Properties predicted by machine learning for materials that may not exist (not simulated directly)

ML-r²SCAN+rVV10 run on tetragonal AlBaInSe4 (#82) finished: valence-band hole effective mass within the ab plane = 1.7 m_e
ML-DFT-r2SCAN run on orthorhombic Ag9Al2Ba3 (#71) finished: −Re(ε)/Im(ε) at a wavelength of 633 nm = 0.7
ML-DFT-r2SCAN run on monoclinic Mg5O16PdTl6 (#10), (111) surface plane finished: predicted surface gap = 0.6 eV
ML-r²SCAN+rVV10 run on As37Te34Se29 glass (remark: a learned potential made the glass) finished: average atomic coordination = 2